Estimated by a model fitted to DFT

Compound; Symmetry; System; Method; Remark; Result
monoclinic HfO2; -; vanadium interstitial adjacent to Ba on the Hf site; ML-predicted HSE; shallow levels aren't counted; (−/2−) level relative to the valence band maximum 4.5 eV
ZnTe; F-43m; sulfur hopping via vacancies, zinc-blende, on Te's site, paired with a vacancy of Te, charge 0; ML-estimated HSE06; -; energy barrier for diffusion (excluding formation) 2.07 eV